crystal & space group & theory & imaginary relative permittivity (2nk) at 633 nm \\
\hline
GaCo$_{2}$TiC & P4/mmm, no. 123 & ML-r2SCAN meta-GGA & 19 \\
Se2YScBi4 & No. 10 & ML-r2SCAN+rVV10 & 18 \\
PtPd$_{9}$La$_{2}$ & P4/mmm, no. 123 & ML-r2SCAN meta-GGA & 17 \\
Ga$_{4}$Ag$_{4}$Ba$_{3}$ & Immm, no. 71 & ML-r2SCAN meta-GGA & 11 \\
Sn$_{3}$IrLa$_{3}$ & C2/m, no. 12 & ML-r2SCAN meta-GGA & 15 \\
Ga$_{10}$Sc$_{4}$Y$_{8}$La$_{3}$Te$_{5}$ & P$\bar{4}$m2, no. 115 & ML-r2SCAN+rVV10 & 16 \\
MgGa6In & P4/mmm & ML-r2SCAN meta-GGA & 23 \\
TiSb$_{2}$ & C2/m, no. 12 & ML-r2SCAN meta-GGA & 27 \\
Co$_{4}$MgY & F$\bar{4}$3m, no. 216 & ML-r2SCAN meta-GGA & 19 \\
Mo$_{2}$Pd$_{9}$Sc & P4/mmm, no. 123 & ML-r2SCAN meta-GGA & 36 \\
Co$_{8}$Mg$_{21}$Ca$_{7}$SrGe$_{3}$ & R$\bar{3}$m, no. 166 & ML-r2SCAN meta-GGA & 18 \\
IrLa$_{4}$Te$_{2}$S & P2/m, no. 10 & ML-r2SCAN+rVV10 & 4 \\
BiDy$_{3}$O & Cmcm, no. 63 & ML-r2SCAN meta-GGA & 11 \\
O$_{4}$Ag$_{5}$Zn$_{2}$ & P2/m, no. 10 & ML-r2SCAN meta-GGA & 5 \\
GaMg5Ag6 & P-1 & ML-r2SCAN meta-GGA & 21 \\
Sb$_{4}$GaZn & P4/mmm, no. 123 & ML-r2SCAN meta-GGA & 19 \\